{"formula": "SrGa2As2", "sg": "#10", "case": "point defect Si_As", "xc": "ML-HSE06", "remark": "further charges may be stable", "trap level Et − Ev (-1/0) [eV]": 0.00}
{"formula": "Mg(0001) on KTaO3(110) (cubic perovskite structure)", "xc": "ML-r2SCAN+rVV10 with HSE06 band edges", "electron barrier height [eV]": -0.61}